Estimated by a model fitted to DFT

estimated r2SCAN+rVV10 predicts that Fm-3m Pd(100) on R-3m RbHoS2(10-14) (remark: this method failed a lab check: work of separation) has a work of separation of 1.53 J/m². estimated r2SCAN+rVV10 predicts that Pnma Ru4Si3(010) on Pnma SrCO3(001) (remark: this method failed a lab check: work of separation) has a work of separation of 0.52 J/m². estimated r2SCAN+rVV10 gives Fm-3m CoSi2(110) on C2/m CuAl(10-1) a work of separation of 2.59 J/m². estimated r2SCAN+rVV10 predicts that a Pm3̄m TaIr₃(110)/P3̄m1 SiTe₂(011̄1) stack has a work of separation of 3.66 J/m².